Machine-learning estimates, not calculations

When the MnP-structured NiGe (011)/Rh (111) interface is calculated with ML-predicted r²SCAN+rVV10 (remark: this method has passed no lab check, and failed one on pairs that react), the work of separation is 3.35 J/m². We ran ML-predicted r²SCAN+rVV10 on the orthorhombic MoGe₂ (100)/hexagonal close-packed Os (101̄0) interface and found that its work of separation is 4.09 J/m².